Approximate values from a learned model for materials that may not exist

When P-3m1 Ta2C(01-11) on Im-3m V(110) is calculated with ML-r2SCAN+rVV10 (remark: this method failed a lab check), the work of separation is 4.96 J m⁻². When a neutral vacancy on the W sublattice in hexagonal Zr<sub>9</sub>W<sub>4</sub>O<sub>3</sub> (space group P6<sub>3</sub>/mmc) (in the tungsten-rich limit) is calculated with ML-DFT (r2SCAN), the energy of formation is 2.79 eV. We ran ML-DFT (r2SCAN) on rhombohedral YNiO<sub>2</sub> (space group R-3m) (T/K = 300) and found that its lattice thermal conductivity κ<sub>l</sub> in the absence of isotopic disorder is 17.3 W m-1 K-1. We ran an ML model of a learned potential on amorphous Se<sub>0.64</sub>Ge<sub>0.27</sub>Si<sub>0.09</sub> and found that its ρ is 3.87 g/cm3. When FrBi(SO4)2 (space group R-3) (temperature: 300) is calculated with ML-DFT (r2SCAN), the isotropic average of the lattice thermal conductivity tensor at 300 K without isotopic disorder (phonon Boltzmann equation, r2SCAN meta-GGA) is 0.77 W m-1 K-1. We ran ML-RPBE on the (101) surface of Rh5IrZn4 (space group P4/mmm) and found that its RPBE-calculated hydrogen adsorption energy ΔE_H* is -0.47 eV. When orthorhombic Ac<sub>2</sub>GeO (space group Cmcm) is calculated with ML-DFT (r2SCAN), the estimated band gap is 0.00 eV. When monolayer MoSi<sub>2</sub>N<sub>4</sub> supported on AuIn<sub>2</sub>(111) is calculated with ML-r2SCAN+rVV10, the energy per unit area to separate the interface into unrelaxed slabs is 0.29 J m⁻². We ran ML-DFT (r2SCAN) on amorphous Hf87La13 oxide (remark: a learned potential made the glass) and found that its ε<sub>s</sub> is 20.0. We ran ML-DFT (r2SCAN) on the Hf–Sn antisite pair in tetragonal LaHfSn (space group I4<sub>1</sub>md) (charge: 0) and found that its energy cost of swapping two nearby atoms is 1.54 eV. When TeAsF (space group P2/c) is calculated with ML-optB86b-vdW, the ΔE<sub>f</sub> is -0.87 eV atom⁻¹. When monolayer Bi<sub>2</sub>Te<sub>3</sub> supported on Ta<sub>2</sub>Se is calculated with ML-r2SCAN+rVV10 with HSE06 band edges (remark: this method failed a lab check), the n-type barrier height is -0.73 eV.